Machine-learning estimates for materials that may not exist (not simulated directly)

ML-r2SCAN run on GdFe6BP5 (P-6m2) finished: width of the hyperbolic frequency range = 0.000 eV
ML-r2SCAN run on vanadium carbide V₃C₈ (C2/m) finished: width of the hyperbolic frequency range = 0.001 eV